Machine-learning estimates, not calculations

At the surrogate HSE06 level, the nearest-neighbour configuration of one Cl atom in an interstitial position and S substituting for O in zircon-type HfSiO4 (remark: shallow levels aren't counted) shows a +5/+3 level relative to the VBM of 0.37 eV. According to ML-HSE06, the Re_Ga substitutional defect and P at a site normally held by O on neighbouring sites in β-Ga2O3 (remark: shallow levels aren't counted) has a position of the +5/+3 level above the VBM of 1.07 eV. At the ML-HSE06 level, the Sn_Si-V_Si complex in β-Si3N4 (remark: shallow levels aren't counted) shows a ε(-2/-3) referenced to the valence band edge of 3.24 eV. According to estimated HSE06, Al occupying one Hf site and the Lu-on-Hf substitution side by side in monoclinic HfO2 (remark: shallow levels aren't counted) has a position of the 0/-2 level above the VBM of 1.43 eV.